Estimates from a network trained on simulations

crystal  symmetry  case  method  Γ_4ph as a percentage of Γ_total for heat-carrying phonons
Rb2SiAs2  Ibam, no. 72  T/K = 300  ML-r2SCAN+rVV10  11.1
Ti3SnO8  P-43m, no. 215  T/K = 300  ML-DFT-r2SCAN  13.4
NaNdMo2O8  P4/nnc, no. 126  T/K = 300  ML-DFT-r2SCAN  11.7
GeO  P3m1, no. 156  T/K = 300  ML-r2SCAN+rVV10  9.3
LaBiS3  P21/m, no. 11  T/K = 300  ML-r2SCAN+rVV10  7.0
KAsO3ClH3  Fmm2  at 300 K  ML-DFT-r2SCAN  22.9
Li2CaSiO4  I-42m, no. 121  T/K = 300  ML-DFT-r2SCAN  8.5
ZnAlAsS  R3m, no. 160  T/K = 300  ML-DFT-r2SCAN  11.4
Hg2TeS  P622, no. 177  T/K = 300  ML-r2SCAN+rVV10  34.1
SrS2O7  Pa-3, no. 205  T/K = 300  ML-DFT-r2SCAN  41.3
CaCuAs4O12  C2/c, no. 15  T/K = 300  ML-DFT-r2SCAN  18.8
Dy3Sc2Al2BO12  R-3, no. 148  T/K = 300  ML-DFT-r2SCAN  8.9
CrFeTeO6  P42nm  at 300 K  ML-r2SCAN+U  2.46
ZnMnN2  P63mc, no. 186  T/K = 300  ML-DFT-r2SCAN  8.3
K2SiP2  Ibam, no. 72  T/K = 300  ML-r2SCAN+rVV10  10.9
CdGa2I2Br2  C2/m, no. 12  T/K = 300  ML-r2SCAN+rVV10  19.4
Sr2YFeO5  Cmc21, no. 36  T/K = 300  ML-r2SCAN+U  7.7
CuVO4  Imma, no. 74  T/K = 300  ML-r2SCAN+rVV10  16.1
SrZnSbOSe2  P21/m  at 300 K  ML-DFT-r2SCAN  10.7
Ba3SrCa3Zn9O16  C2, no. 5  T/K = 300  ML-DFT-r2SCAN  11.2
La3CoO6  R-3, no. 148  T/K = 300  ML-r2SCAN+U  3.62
Mg2Be3ZnS6  P-1, no. 2  T/K = 300  ML-r2SCAN+rVV10  6.1
BaCaMg2F8  I-4, no. 82  T/K = 300  ML-DFT-r2SCAN  19.9
CrCu2MoO8  C2/m, no. 12  T/K = 300  ML-DFT-r2SCAN  19.2